1. TaN (10-11) (P-6m2) on B27-TiB (101): ML-r²SCAN+rVV10 shortest distance across the interface 2.1 Å